Compound & Symmetry & Case & Functional & Remark & Result \\
\hline
cubic Sr$_{4}$ON$_{2}$ & No. 227 & - & ML-r2SCAN & - & hole mass 3.19 m_e \\
PtTe$_{2}$ monolayer supported on ZrSiSe & - & - & ML-r²SCAN+rVV10 & - & unrelaxed work of separation 0.32 J/m² \\
Al(100) (Fm$\bar{3}$m)/AgLaOS(001) (P4/nmm) interface, coincidence cell 4 & - & - & ML-r²SCAN+rVV10 with HSE06 band edges & this method failed a lab check & electron barrier 1.56 eV \\
hexagonal Sc$_{2}$In$_{3}$Al & No. 194 & - & ML-r2SCAN & - & bulk modulus 74 GPa \\
orthorhombic MnVAgN$_{6}$O$_{16}$ & No. 46 & - & ML-HSE06 & - & estimated band gap 2.35 eV \\
tetragonal Ba$_{3}$CuTcAg$_{8}$ & No. 123 & - & ML-r²SCAN, from the Fermi surface & - & mean plasma frequency 2.94 eV \\
junction between AlAs$_{1-x}$Sb$_{x}$ (x = 0.8125) and In$_{0.0625}$Al$_{0.9375}$As$_{0.5}$Sb$_{0.5}$ grown on InP(001) & - & - & ML-HSE06 with spin–orbit coupling & this method failed a lab check & electron barrier from the first layer into the second 0.01 eV \\
tetragonal KNaMg$_{2}$P$_{2}$ & No. 99 & Si$_{P}$ & ML-HSE06 & further charges may be stable & transition level above valence band (0/-1) 0.91 eV \\
amorphous Nb66La29Si5 oxide & - & - & ML-r²SCAN with HSE06's shift & a learned potential made the glass; this method failed a lab check & estimated Tauc gap 4.42 eV \\
P31c Ge3N4(10-10) on Fd-3m Si(110), fit 2 & - & - & ML-r²SCAN+rVV10 with HSE06 band edges & - & valence offset (film less substrate) -1.46 eV \\
film of GeO$_{2}$(110) (P4$_{2}$/mnm) on HfGeO$_{4}$(001) (I4$_{1}$/a) & - & - & ML-r²SCAN+rVV10 with HSE06 band edges & - & valence offset (film less substrate) 0.35 eV \\
Bi2Se3 & R-3m & V on Bi's site & ML-HSE06 & further charges may be stable & transition level above valence band (0/-1) 0.52 eV \\
tetragonal Ta$_{9}$VO$_{25}$ & No. 82 & Mo$_{Ta}$ & ML-HSE06 & further charges may be stable & transition level above valence band (+1/0) 2.80 eV \\
Sc2PdSb & P4/mmm & - & ML-r2SCAN & - & shear modulus 32.6 GPa \\
monoclinic Mg$_{2}$SnSiN$_{4}$ & No. 7 & - & ML-r²SCANh & - & electronic permittivity 4.51 \\
hexagonal CaCu$_{2}$Ga$_{3}$ & No. 191 & - & ML-r2SCAN & - & plasma frequency 6.32 eV \\